Output of a DFT surrogate:

Q: What does an ML model of a dielectric-dependent hybrid + spin-orbit coupling give for the BaHfxTi1−xO3 (x = 0.25)/KTaxNb1−xO3 (x = 0.5) interface, pseudomorphic on KTaO3(001) (remark: this method failed a lab check)?
A: The valence band offset ΔEv (positive if lower in the second layer) is 0.05 eV.

Q: What does an ML model of a dielectric-dependent hybrid + spin-orbit coupling give for the PbTiO3/LaScO3 interface, pseudomorphic on KNbO3(001) (remark: this method failed a lab check)?
A: The valence band offset ΔEv (positive if lower in the second layer) is 1.05 eV.

Q: What does an ML model of a dielectric-dependent hybrid + spin-orbit coupling give for the BiScO3/SrHfO3 interface, pseudomorphic on NdScO3(001) (remark: this method failed a lab check)?
A: The valence band offset ΔEv (positive if lower in the second layer) is 1.28 eV.

Task: estimate the ML model of a dielectric-dependent hybrid + spin-orbit coupling result for the YAlxLu1−xO3 (x = 0.25)/KTaxNb1−xO3 (x = 0.5) interface, pseudomorphic on La0.5Bi0.5Al0.5Sc0.5O3(001) (remark: this method failed a lab check).
Answer: valence band offset ΔEv (positive if lower in the second layer) 0.49 eV

Q: What does an ML model of a dielectric-dependent hybrid + spin-orbit coupling give for the BaxCa1−xGeO3 (x = 0.5)/Sr0.5Pb0.5Sn0.75Ti0.25O3 interface, pseudomorphic on Sr0.5Pb0.5SnO3(001) (remark: this method failed a lab check)?
A: The valence band offset ΔEv (positive if lower in the second layer) is -0.59 eV.

Q: What does an ML model of a dielectric-dependent hybrid + spin-orbit coupling give for the β-(AlxGa1−x)2O3 (x = 0.375)/β-AlxIn1−xGaO3 (x = 0.75) interface, pseudomorphic on β-Al0.25In0.25Ga1.5O3(010) (remark: this method failed a lab check)?
A: The valence band offset ΔEv (positive if lower in the second layer) is 0.02 eV.

Q: What does an ML model of a dielectric-dependent hybrid + spin-orbit coupling give for the SrTiO3/BiGaO3 interface, pseudomorphic on Ba0.5Ca0.5Zr0.5Hf0.5O3(001) (remark: this method failed a lab check)?
A: The valence band offset ΔEv (positive if lower in the second layer) is -0.38 eV.

Q: What does an ML model of a dielectric-dependent hybrid + spin-orbit coupling give for Sr0.5Pb0.5HfO3/Sr0.5Pb0.5Sn0.5Ti0.5O3 on SrSnO3(001) (remark: this method failed a lab check)?
A: The valence band offset ΔEv (positive if lower in the second layer) is 0.20 eV.

Task: estimate the ML model of a dielectric-dependent hybrid + spin-orbit coupling result for the β-Al1.5In0.25Ga0.25O3/β-Al0.5In0.25Ga1.25O3 interface, pseudomorphic on β-Al0.5Ga1.5O3(010) (remark: this method failed a lab check).
Answer: valence band offset ΔEv (positive if lower in the second layer) -0.30 eV

Task: estimate the ML model of a dielectric-dependent hybrid + spin-orbit coupling result for K0.5Ag0.5Ta0.75Nb0.25O3/CaHf0.75Ti0.25O3 on NdScO3(001) (remark: this method failed a lab check).
Answer: valence band offset ΔEv (positive if lower in the second layer) 0.52 eV

Task: estimate the ML model of a dielectric-dependent hybrid + spin-orbit coupling result for the LaScO3/PbZrxSn1−xO3 (x = 0.75) interface, pseudomorphic on LaScO3(001) (remark: this method failed a lab check).
Answer: valence band offset ΔEv (positive if lower in the second layer) -0.71 eV

Q: What does an ML model of a dielectric-dependent hybrid + spin-orbit coupling give for the β-Al0.5In0.25Ga1.25O3/β-(InxGa1−x)2O3 (x = 0.25) interface, pseudomorphic on β-Ga2O3(001) (remark: this method failed a lab check)?
A: The valence band offset ΔEv (positive if lower in the second layer) is -0.06 eV.